Estimated by a model fitted to DFT

ML-estimated HSE06 predicts that Ni migration by the interstitial mechanism in HfO2 (space group P21/c) (monoclinic, charge +3) has an energy barrier for diffusion (excluding formation) of 3.62 eV.